Neural-network predictions for possibly hypothetical materials.

When AlPdSc₂ (#123) is calculated with ML-r2SCAN meta-GGA, the ħω_p (intraband, unscreened) is 4.18 eV. We ran ML-r2SCAN meta-GGA on AgPt₂NbBa₈ (#10) and found that its ħω_p (intraband, unscreened) is 1.59 eV. We ran ML-r2SCAN meta-GGA on Zr₃HfBN₃ (#221) and found that its ħω_p (intraband, unscreened) is 5.43 eV. We ran ML-r2SCAN meta-GGA on PdHf₂AlP₄ (#10) and found that its ħω_p (intraband, unscreened) is 3.39 eV. We ran ML-r2SCAN meta-GGA on Al₆Fe (#63) and found that its ħω_p (intraband, unscreened) is 3.30 eV. We ran ML-r2SCAN meta-GGA on Ce₆Sn₅Ge₁₀Rh₉ (#87) and found that its ħω_p (intraband, unscreened) is 1.91 eV. We ran ML-r2SCAN meta-GGA on Mg₂LaCaGe₂ (#164) and found that its ħω_p (intraband, unscreened) is 3.10 eV. We ran ML-r2SCAN meta-GGA on AuLa₄ (#43) and found that its ħω_p (intraband, unscreened) is 1.99 eV.